Wherever a method is named below, the value is a machine-learned estimate of what it would give, not a calculation or measurement. Some random noise has been added.

Q: What is the ML-predicted HSE06 interstitial detachment energy (cost of moving the added interstitial far from the cluster, all species neutral) for a monovacancy with one Zn substituted in its first shell in germanium with interstitial Pd attached? A: 3.1 eV.
In this work, the binding energy (drop in energy from two distant neutral defects to one neutral pair) for the nearest-neighbour configuration of Ag on a host lattice site and Au on a host lattice site in silicon at the ML-predicted HSE06 level is 1.0 eV.
The predicted neutral-pair binding energy (positive when the pair is more stable than its separate neutral parts) for the first-neighbour pair formed by a vacant lattice site and vanadium at a site normally held by Si in Si, using ML-predicted HSE06, is 3.0 eV.
At the ML-predicted HSE06 level, the neutral-pair binding energy (positive when the pair is more stable than its separate neutral parts) for a single S interstitial next to a single S interstitial in SiGe is 0.5 eV.
At the ML-predicted HSE06 level, the binding energy (neutral pair relative to its separate neutral parts, positive if bound) for the Li_i defect with an extra Hf atom between lattice sites as its nearest neighbour in Ge (Fd-3m) is about 0.8 eV.
[ML-predicted HSE06] The binding energy (energy released when two neutral defects form a neutral pair) for a single Sb atom replacing Si paired with Zn on the Si sublattice at nearest-neighbour distance in SiGe, ordered as zinc blende (the real alloy is random) is 1.6 eV.
Using ML-predicted HSE06, we find that the pair binding energy (energy of the isolated neutral defects minus that of the neutral pair) for the Pt-on-Si substitution immediately neighbouring P at a site normally held by Si in SiGe, ordered as zinc blende (the real alloy is random) is about 0.8 eV.
For the pair binding energy for an interstitial Co atom directly beside Zr on the Si sublattice in SiGe, ordered as zinc blende (the real alloy is random) (remark: all defects neutral), the ML-predicted HSE06 value is 1.24 eV.
Our ML-predicted HSE06 estimate of the neutral-pair binding energy (positive when the pair is more stable than its separate neutral parts) for Mg on a host lattice site with the Ti_Si substitutional defect as its nearest neighbour in silicon is about 1.2 eV.
Our ML-predicted HSE06 estimate of the pairwise binding energy for a complex of Pt on the Ge sublattice and the Cr-on-Si substitution at nearest-neighbour separation in SiGe (F-43m) (remark: all defects neutral) is 0.3 eV.
For one Mn atom in place of a host Si atom adjacent to an extra Na atom between lattice sites in SiGe (remark: all defects neutral), the pair binding energy expected from ML-predicted HSE06 is 1.57 eV.
ML-predicted HSE06 puts the neutral-pair binding energy for the nearest-neighbour configuration of a single As atom replacing Ge and interstitial Cu in SiGe (F-43m) at 0.0 eV.
Modelling one Fe atom in place of a host Si atom as a nearest neighbour of interstitial Zr in silicon with ML-predicted HSE06, one finds that the binding energy (cost of moving the two defects far apart, all species neutral) is 2.3 eV.
Method: ML-predicted HSE06; property: incremental binding energy (separate cluster and interstitial minus the combined complex, all neutral); structure: the defect in germanium made by adding an extra Zn atom between lattice sites to the dopant-decorated vacancy In2V; value: 3.3 eV.
